formula	space group	method	vibrational Helmholtz energy A_vib at 100 K [meV atom⁻¹]
Ag2HgPSeI5	Cmc21	ML-r²SCAN+rVV10	4.7
Cu3Ba2O5	Cmmm	ML-r²SCAN	45.0
NbAlPtO6	P-1	ML-r²SCAN	77.5
Li2Ca(SnO3)2	R-3m	ML-r²SCAN	66.8
SrCdCu2S4	Pna2_1	ML-r²SCAN	27.3
AuNi8Al10Ti2Yb	Cmcm	ML-r²SCAN	40.3
Ga2ZnTe3S	P1	ML-r²SCAN+rVV10	21.6
AuNd3O6	P-1	ML-r²SCAN	53.1
NiZnSb4O8	P4_2/mbc	ML-r²SCAN+U	55.0
PdMn3B	Pm-3m	ML-r²SCAN	41.9
RbK2ZnH5	I4/mcm	ML-r²SCAN	89.4
ReAcCaO6	P312	ML-r²SCAN	60.0
SmKP2S6	Pba2	ML-r²SCAN	41.9
Sn8Al15TlO32	P1	ML-r²SCAN+U	76.0
SnGeSe2	I-4m2	ML-r²SCAN+rVV10	12.3
Cr7Nb6	R-3m	ML-r²SCAN	34.2
BaAsF7	P2_1/m	ML-r²SCAN	53.5
TiK2O3	Cmce	ML-r²SCAN	51.4
TiCu2F8	C2/m	ML-r²SCAN	50.2
RbHTeOF4	P2_1	ML-r²SCAN	73.5
SnCoNiO5	P-1	ML-r²SCAN	71.7
RuNbF6	P-1	ML-r²SCAN+U	49.1
Cd3Hg4F12	Im-3	ML-r²SCAN	28.0
LiYS2	R-3m	ML-r²SCAN+rVV10	34.6